Neural-network predictions for known or invented materials (not calculations):

AlCr3O9 in Cc by ML-r2SCAN+U -> mean electron effective mass 7.2 m_e
PaINCl in Cm by ML-r2SCAN -> mean electron effective mass 13.7 m_e
La2Gd2SiH4Cl10 in Pmn21 by ML-r2SCAN+rVV10 -> mean electron effective mass 30 m_e
Sr2Mg13Zn2Ga2O20 in P4/mmm by ML-r2SCAN -> mean electron effective mass 0.39 m_e
SrAlSnN3 in P21 by ML-HSE06 with spin-orbit coupling where it matters, over all directions -> mean electron effective mass 0.30 m_e
C32H20N4 in R3c by ML-r2SCAN+rVV10 -> mean electron effective mass 4.4 m_e
Ba2NiH5 in I4mm by ML-r2SCAN+rVV10 -> mean electron effective mass 1.17 m_e
MgZn6V12O24 in P1 by ML-r2SCAN+U -> mean electron effective mass 12.9 m_e